MgSiN2(010) with a SrCu2O2(100) overlayer; ML-r²SCAN+rVV10 with HSE06 band edges; hole barrier from the film into the substrate 0.49 eV
MoSe2(0001) with a hexagonal CdS(10-10) overlayer; ML-r²SCAN+rVV10 with HSE06 band edges; hole barrier from the film into the substrate -0.95 eV
CuAlS2(110) with a B6P(10-11) overlayer; ML-r²SCAN+rVV10 with HSE06 band edges; hole barrier from the film into the substrate 0.13 eV
GdScO3(100) with a RbSmSe2(10-14) overlayer; ML-r²SCAN+rVV10 with HSE06 band edges (remark: 4f levels left out); hole barrier from the film into the substrate 1.93 eV
orthorhombic SrZrO3(101) with an InGaP2(100) [zincblende (110)] overlayer; ML-r²SCAN+rVV10 with HSE06 band edges; hole barrier from the film into the substrate 2.62 eV
KLaO2(10-14) with a CdTe(110) overlayer; ML-r²SCAN+rVV10 with HSE06 band edges; hole barrier from the film into the substrate 0.83 eV
I4/mmm Ba2ZrS4(001) on P4/nbm BaAl2Te4(100); ML-r²SCAN+rVV10 with HSE06 band edges; hole barrier from the film into the substrate 0.23 eV
K3AuO(110) with a PbSe(110) overlayer; ML-r²SCAN+rVV10 with HSE06 band edges; hole barrier from the film into the substrate 0.19 eV
BaMoO4(001) with a cubic ZnS(110) overlayer, fit 2; ML-r²SCAN+rVV10 with HSE06 band edges; hole barrier from the film into the substrate 2.43 eV
MgO(100) with a CaTiO3(010) overlayer; ML-r²SCAN+rVV10 with HSE06 band edges; hole barrier from the film into the substrate -0.12 eV
NaI(100) with a GdAlO3(100) overlayer; ML-r²SCAN+rVV10 with HSE06 band edges (remark: 4f levels left out); hole barrier from the film into the substrate -1.42 eV
YAlO3(110) with a Ba2BiSbO6(11-20) overlayer, fit 2; ML-r²SCAN+rVV10 with HSE06 band edges; hole barrier from the film into the substrate 1.75 eV
Fm-3m SrTe(100) on F-43m CdS(100), fit 2; ML-r²SCAN+rVV10 with HSE06 band edges; hole barrier from the film into the substrate 0.78 eV
F-43m AlP(110) on Cmce LaOS(201); ML-r²SCAN+rVV10 with HSE06 band edges; hole barrier from the film into the substrate -0.40 eV
Mg2NF(101) with a monoclinic HfZrO4(001) [ferroelectric hafnia (100)] overlayer; ML-r²SCAN+rVV10 with HSE06 band edges; hole barrier from the film into the substrate -2.63 eV
c-BN(111)B with a LaBr3(10-10) overlayer; ML-r²SCAN+rVV10 with HSE06 band edges; hole barrier from the film into the substrate -1.14 eV
Ba2TiO4(001) with a Nd2O2Se(0001) overlayer; ML-r²SCAN+rVV10 with HSE06 band edges (remark: 4f levels left out); hole barrier from the film into the substrate 1.94 eV
BaSb2O6(11-20) with a ZnO(11-20) overlayer; ML-r²SCAN+rVV10 with HSE06 band edges; hole barrier from the film into the substrate 1.55 eV
LiH(100) with a CoAl2O4(110) overlayer; ML-r²SCAN+rVV10 with HSE06 band edges; hole barrier from the film into the substrate -0.93 eV
Ag2GeO3(001) with a Cu2SiSe3(010) overlayer; ML-r²SCAN+rVV10 with HSE06 band edges; hole barrier from the film into the substrate 0.75 eV
P3m1 CuScS2(11-20) on P63/mmc MoTe2(0001); ML-r²SCAN+rVV10 with HSE06 band edges; hole barrier from the film into the substrate 0.04 eV
P-4m2 HgCdTe2(100) [zincblende (110)] on Fm-3m PbTe(100); ML-r²SCAN+rVV10 with HSE06 band edges; hole barrier from the film into the substrate -0.10 eV
BaZrO3(100) with a CdTe(110) overlayer; ML-r²SCAN+rVV10 with HSE06 band edges; hole barrier from the film into the substrate 2.07 eV
TaON(11-1) with a BaO(100) overlayer; ML-r²SCAN+rVV10 with HSE06 band edges; hole barrier from the film into the substrate 2.10 eV
CuSbS2(001) with an Ar(111) overlayer; ML-r²SCAN+rVV10 with HSE06 band edges; hole barrier from the film into the substrate -5.36 eV
K2PtS2(011) with a PbO(100) overlayer; ML-r²SCAN+rVV10 with HSE06 band edges; hole barrier from the film into the substrate -1.39 eV
orthorhombic CsPbBr3(010) with a cubic GeTe(110) overlayer, fit 2; ML-r²SCAN+rVV10 with HSE06 band edges; hole barrier from the film into the substrate 1.24 eV
CuInSe2(101) with a BAs(110) overlayer; ML-r²SCAN+rVV10 with HSE06 band edges; hole barrier from the film into the substrate 0.22 eV
hexagonal MoTe2(0001) with a CaSO4(001) overlayer, fit 2; ML-r²SCAN+rVV10 with HSE06 band edges; hole barrier from the film into the substrate -3.30 eV
Y3TaO7(110) with a Bi2Se3O10(100) overlayer; ML-r²SCAN+rVV10 with HSE06 band edges; hole barrier from the film into the substrate -0.64 eV
LaSF(001) with a CsF(100) overlayer; ML-r²SCAN+rVV10 with HSE06 band edges; hole barrier from the film into the substrate -1.05 eV
ZnSe(110) with an AlGaAs2(001) [zincblende (100)] overlayer; ML-r²SCAN+rVV10 with HSE06 band edges; hole barrier from the film into the substrate 0.72 eV